K₆Be₂Zn₄Sn₃Se₁₅ (space group Cmce, No. 64) by ML-r2SCAN meta-GGA -> electronic permittivity by r2SCAN 5.09
Be2MnTe3 (space group Imm2) by ML-r2SCAN meta-GGA -> electronic permittivity 7.04
La4FeSi5O18 (space group Pm) by ML-HSE06 hybrid DFT -> electronic permittivity 3.15
CuGa(SO₄)₂ (space group C2/m, No. 12) by ML-HSE06 hybrid DFT -> electronic permittivity 2.66